Machine-learning estimates, not calculations

A B dopant on a C site paired with an I dopant on a Si site in 4H-CSi was studied in ML-estimated DFT-HSE06, where its Eb (B_C[-1] + I_Si[+3] -> (B_C–I_Si)[+2], energy cost of separating the pair) equals 2.6 eV.
P on Hf's site next to Ti on Hf's site in HfO2 [Pca21] was studied in ML-DFT-HSE06, where its Eb (neutral defects, energy cost of separating the pair) equals 1.18 eV.